Estimated by a model fitted to DFT

| Formula | Functional | Remark | Work of separation W_sep [J/m^2] |
|---|---|---|---|
| I4/mmm NbPd3(001) on Cmc21 K2Se3(010) | surrogate r²SCAN+rVV10 | this method failed a lab check: work of separation | 2.8 |
| P63/mmc VP(10-10) on P-62m Pt2Ge(10-10) | surrogate r²SCAN+rVV10 | - | 2.7 |
| TiW(110) [bcc (110)] with a Mo2GaC(10-10) overlayer | surrogate r²SCAN+rVV10 | - | 4.1 |
| KErS2(10-14) with a body-centered cubic W(110) overlayer | surrogate r²SCAN+rVV10 | this method failed a lab check: work of separation | 1.4 |
| YZn(110) with a Na(100) overlayer | surrogate r²SCAN+rVV10 | - | 0.8 |
| ZnO(10-10) with a SrWO4(101) overlayer | surrogate r²SCAN+rVV10 | - | 0.9 |
| P-421c Pd4S(001) on Fm-3m BaSe(100) | surrogate r²SCAN+rVV10 | this method failed a lab check: work of separation | 1.4 |
| KO(111) with an YSe(100) overlayer | surrogate r²SCAN+rVV10 | this method failed a lab check: work of separation | 0.3 |
| P4/mmm TaRu(111) on I4/mmm In(001) | surrogate r²SCAN+rVV10 | - | 3.1 |
| P4/mmm BaNb4O6(001) on Cmcm SnSe(010) | surrogate r²SCAN+rVV10 | this method failed a lab check: work of separation | 1.1 |
| NdZn(100) with a W2B(001) overlayer | surrogate r²SCAN+rVV10 | - | 3.7 |
| Cd(0001) with a MgAu(111) overlayer | surrogate r²SCAN+rVV10 | - | 1.5 |
| P-4m2 Si3Ge(112) [diamond structure (110)] on R-3 TiNb3O6(10-11) | surrogate r²SCAN+rVV10 | - | 1.8 |
| SiO2(110) (I-42d) with a Bi12GeO20(100) overlayer | surrogate r²SCAN+rVV10 | - | 1.9 |
| CuAl(001) with a TaN(10-10) (P-6m2) overlayer | surrogate r²SCAN+rVV10 | - | 2.6 |
| RbI(110) with a TiRe(110) overlayer | surrogate r²SCAN+rVV10 | this method failed a lab check: work of separation | 0.7 |